Surrogate-model predictions

According to surrogate HSE06, Te(i) in the +1 charge state in AlN (wurtzite) has a migration energy of 1.45 eV.
At the surrogate HSE06 level, Sn substituting for Si directly beside Li substituting for Si in low quartz (SiO2) (remark: shallow levels aren't counted) shows a transition level above valence band (0/-1) of 2.03 eV.
At the surrogate HSE06 level, Zr on the Ga site next to an extra, interstitial Ga atom in α-GaN shows a binding energy (Fermi level at the valence band's top) of -0.98 eV.
At the ML-predicted HSE06 level, substitutional Se on the O site next to substitutional Mo on the In site in bixbyite In2O3 shows a complex binding energy, Mo_In(+2) + Se_O(0) → Mo_In–Se_O(+2) of 0.17 eV.
According to ML-r2SCAN, vacancy-mediated Mn diffusion in CoSi2 (Fm-3m) (fluorite-type, on Si's site, paired with a vacancy of Si) has a migration energy of 1.89 eV.
According to ML-estimated HSE06, As on Hf's site next to Sn on Hf's site in monoclinic HfO2 (P21/c) has a E_B (neutral) of 0.13 eV.
At the estimated r2SCAN level, vacancy-mediated F diffusion in AlAs (F-43m) (zinc-blende, on As's site, paired with a vacancy of As, charge +3) shows an energy barrier for diffusion (excluding formation) of 2.43 eV.
According to ML-predicted r2SCAN, Ni_i [0] in SiGe (ordered zinc-blende) has a kinetic barrier to long-range diffusion of 0.46 eV.
At the surrogate HSE06 level, the Cu_i defect directly beside B on the Ge sublattice in diamond-cubic Ge (Fd-3m) shows a binding energy for all-neutral constituents of 1.13 eV.
According to surrogate r2SCAN, migration of interstitial Pd in BAs (F-43m) (zinc-blende, charge 0) has a diffusion barrier of 1.13 eV.
At the surrogate HSE06 level, substitutional tellurium on the nitrogen sublattice next to zirconium at a silicon site in orthorhombic Si2N2O (remark: shallow levels aren't counted) shows a ε(-1/-3) measured down from the conduction band edge of 0.29 eV.
According to ML-estimated HSE06, a complex of N at a B site and P in place of one N atom in h-BN (remark: shallow levels aren't counted) has a transition level above valence band (+2/+1) of 0.64 eV.
According to ML-HSE06, a complex of a vacant Hf site and a Cr atom at an interstitial site in HfZrO4 (Pc) (an ordered alloy) (remark: shallow levels aren't counted) has a (-3/-4) level measured from the valence band maximum of 5.02 eV.
According to ML-predicted HSE06, the Ba_Ge substitutional defect paired with Ta on the Ge sublattice at nearest-neighbour distance in rutile GeO2 (remark: shallow levels aren't counted) has a transition level above valence band (+1/0) of 1.06 eV.
At the ML-HSE06 level, the O_C substitutional defect paired with the In_Si substitutional defect at nearest-neighbour distance in 4H-SiC (remark: shallow levels aren't counted) shows a thermodynamic 0/-1 level above the valence band of 2.77 eV.
According to ML-estimated HSE06, the Te_O-Te_O complex in rock-salt MgO has a binding energy when E_F lies at the valence band's top of -1.11 eV.
According to ML-predicted HSE06, K replacing an Al atom next to Si on the Al site in θ-Al2O3 (C2/m) (remark: shallow levels aren't counted) has a +2/+1 level below the conduction band minimum of 6.3 eV.
According to ML-estimated HSE06, Al substituting for Zn with Sb on the Zn sublattice as its nearest neighbour in wurtzite ZnO (P63mc) (remark: shallow levels aren't counted) has a +3/+2 level, VBM-referenced of 1.25 eV.
At the ML-predicted HSE06 level, a single Be atom replacing Ga directly beside an extra F atom between lattice sites in crystalline InGaZnO4, with Ga and Zn ordered in rows shows an association energy for Be_Ga(-1) + F_i(0) → Be_Ga–F_i(-1) of 0.66 eV.
At the ML-predicted HSE06 level, the Hf_Be-In_Be complex in wurtzite BeO shows an association energy for Hf_Be(-2) + In_Be(-1) → Hf_Be–In_Be(-3) of 0.88 eV.
According to surrogate HSE06, substitutional S on the F site as a nearest neighbour of Nb at a site normally held by Ca in fluorite CaF2 has a binding energy associated with Nb_Ca(+3) + S_F(+1) → Nb_Ca–S_F(+4) of -0.14 eV.
At the ML-estimated HSE06 level, substitutional Nb on the Zr sublattice beside an In atom occupying a Zr site in monoclinic ZrO2 (P21/c) shows a binding energy (positive if they attract) (Fermi level at mid-gap) of 0.31 eV.
At the ML-HSE06 level, Zr occupying one Ga site adjacent to Cl at an interstitial site in β-Ga2O3 (remark: shallow levels aren't counted) shows a thermodynamic +1/0 level above the valence band of 2.97 eV.
According to ML-estimated HSE06, a nearest-neighbor pair of a vacancy on the La site and Fe replacing an Al atom in rhombohedral LaAlO3 has a binding energy for all-neutral constituents of 1.07 eV.